formula; theory; rigid work of separation [J/m^2]
TaC(100)/single-layer WSi₂N₄ junction; ML-r2SCAN+rVV10; 0.4
monolayer Sb2Te3 on IrTe2; ML-r2SCAN+rVV10; 0.3
monolayer MoSi2N4 on Nb2CS2; ML-r2SCAN+rVV10; 0.3
NbC(100)/single-layer Sb₂Te₃ junction; ML-r2SCAN+rVV10; 0.7
Mg(10-10)/single-layer BiOI junction; ML-r2SCAN+rVV10; 0.3
TaN(110)/single-layer WSSe (S side down) junction; ML-r2SCAN+rVV10; 1.5
PdBi₂/single-layer GeSe junction; ML-r2SCAN+rVV10; 0.4
HfN(100)/single-layer WS₂ junction; ML-r2SCAN+rVV10; 1.3
NiAl(110)/single-layer BiOBr junction; ML-r2SCAN+rVV10; 0.3
Rh(111)/single-layer Bi₂Se₃ junction; ML-r2SCAN+rVV10; 1.7
NbC(100)/single-layer HfSe₂ junction; ML-r2SCAN+rVV10; 0.8
NbC(100)/single-layer h-BN junction; ML-r2SCAN+rVV10; 0.4
NbC(100)/single-layer PdSe₂ junction; ML-r2SCAN+rVV10; 1.2
monolayer MoS2 on Cd(0001); ML-r2SCAN+rVV10; 0.5
monolayer WSSe (Se side down) on Mg(10-10); ML-r2SCAN+rVV10; 0.4
monolayer SnS on TiN(100); ML-r2SCAN+rVV10; 0.7
monolayer SnS on VTe2; ML-r2SCAN+rVV10; 0.4
NbSe₂/single-layer ZrS₂ junction; ML-r2SCAN+rVV10; 0.3
TaC(100)/single-layer WS₂ junction; ML-r2SCAN+rVV10; 0.6
Au(110)/single-layer GaSe junction; ML-r2SCAN+rVV10; 0.6
monolayer BiOBr on NbC(100); ML-r2SCAN+rVV10; 0.5
TiSe₂/single-layer BiOCl junction; ML-r2SCAN+rVV10; 0.2
IrO₂(110)/single-layer SnO junction; ML-r2SCAN+rVV10; 2.1
WSi₂(110)/single-layer BiOI junction; ML-r2SCAN+rVV10; 0.6
CoSi₂(110)/single-layer InSe junction; ML-r2SCAN+rVV10; 0.6
Sb(0001)/single-layer WSSe (Se side down) junction; ML-r2SCAN+rVV10; 0.2
VN(100)/single-layer BiOI junction; ML-r2SCAN+rVV10; 0.4
Pt(111)/single-layer SnO junction; ML-r2SCAN+rVV10; 2.4
Rh(111)/single-layer WSSe (S side down) junction; ML-r2SCAN+rVV10; 1.4
Tl(0001)/single-layer MoSi₂N₄ junction; ML-r2SCAN+rVV10; 0.3
Re(10-10)/single-layer InSe junction; ML-r2SCAN+rVV10; 4.0
monolayer BiOBr on Nb2CS2; ML-r2SCAN+rVV10; 0.2